compound & space group & system & method & remark & result \\
\hline
GeTeS glass (atomic ratio Ge:Te:S = 10:9:81) & - & - & ML-r2SCAN+rVV10 & a learned potential made the glass & elastic modulus 11.6 GPa \\
AlP$_{0.25}$Sb$_{0.75}$/In$_{0.125}$Al$_{0.875}$P heterojunction, pseudomorphic on InP(110) & - & - & ML-HSE06 with spin–orbit coupling & this method failed a lab check & barrier height for electrons going from AlP$_{0.25}$Sb$_{0.75}$ to In$_{0.125}$Al$_{0.875}$P -0.29 eV \\
ZrC/diamond(111) interface & - & - & ML-r²SCAN & - & areal energy density of the interface 3.56 J m-2 \\
titanium & P6$_3$/mmc, No. 194 & dilute Sn impurity & ML-r²SCAN & - & solution energy relative to the elemental solute -1.10 eV \\
ZrTi5Pd3 & P63/mcm & Ti migration by the interstitial mechanism, path: the easiest & ML-r2SCAN on a learned potential's paths & - & activation barrier for hopping 0.34 eV \\
δ-NbN(100)/Si(100) stack, coincidence cell 4 & - & - & ML-r2SCAN+rVV10 & this method failed a lab check & separation work 1.75 J m-2 \\
amorphous Si53Al47 oxynitride with 10% N & - & - & ML-r²SCAN & a learned potential made the glass & static dielectric constant ε$_0$ 6.20 \\
Mo1 S1 Zr1 (1 0 2) surface & P4/mmm, No. 123 & - & ML-r2SCAN+rVV10 & - & work function φ 3.90 eV \\
film of Pd(001) on LaPO$_4$(010) (monazite type) & - & - & ML-r2SCAN+rVV10 with HSE06 band edges & - & electron barrier height 4.20 eV \\
Ta with Zr in solid solution (600 K) & - & - & ML-r²SCAN & - & Gibbs energy of GB segregation -0.53 eV \\
La/AlGaAs$_2$(110) interface & - & - & ML-r²SCAN & - & areal energy density of the interface -3.16 J m-2 \\
Ag1 Pd2 (01$\bar{1}$2) surface & P$\bar{3}$m1, No. 164 & - & ML-r2SCAN+rVV10 & - & work function φ 4.94 eV \\
Al15 Cs2 K1 S24 & C2/m, No. 12 & at 300 K & ML-r²SCAN & - & isotopically pure lattice thermal conductivity 1.71 W/m·K \\
As6 K3 S12 Sb1 (0001) surface & P$\bar{3}$, No. 147 & - & ML-r²SCAN & - & VBM depth below vacuum 4.77 eV \\
Mo1 O6 Ra1 Sr2 & P2$_1$/c, No. 14 & - & ML-r²SCAN & without LO-TO splitting & highest optical phonon frequency at Γ 754 cm^-1 \\
double-layer WS$_2$ & - & - & ML-r2SCAN+rVV10 & this method failed a lab check & interfacial work of separation 0.344 J m-2 \\
Ge3 Sr2 Zn1 & Fmmm, No. 69 & - & ML-r²SCAN & - & plasma energy 3.42 eV \\
La1 P8 Ru4 Sn4 & Im$\bar{3}$, No. 204 & - & ML-r²SCAN & - & bulk modulus B 132 GPa \\
Cs1 Mo2 O8 Tl3 (0 1 1) surface & Pnma, No. 62 & - & ML-r2SCAN+rVV10 & - & specific surface energy 0.31 J m-2 \\
barium disulfide & C2/c, No. 15 & F$_{S}$ & ML-DD-RSH-CAM & further charges may be stable & (0/1+) CTL above the VBM 1.40 eV \\
HfO2 & P21/c & interstitial Li & an ML model of the study of a defect (r2SCAN, against HSE06's band edges, with one trapped carrier's self-interaction removed) & further charges may be stable & defect formation energy E$_f$ (E$_F$ at midgap, most favorable chemical potentials) -0.56 eV \\
Co4Mn3PdS8 & P-4 & - & ML-r²SCAN & - & predicted band-gap energy 0.00 eV \\
β-Ga$_2$O$_3$/β-Al$_{1.5}$In$_{0.5}$O$_3$ heterojunction, pseudomorphic on β-Al$_{1.25}$Ga$_{0.75}$O$_3$(010) & - & - & an ML model of a dielectric-dependent hybrid with spin–orbit coupling & this method failed a lab check & barrier height for electrons going from β-Ga$_2$O$_3$ to β-Al$_{1.5}$In$_{0.5}$O$_3$ 0.77 eV \\
film of Cu(001) on TiO$_2$(101) (rutile structure) & - & - & ML-r2SCAN+rVV10 with HSE06 band edges & - & electron barrier height 0.42 eV \\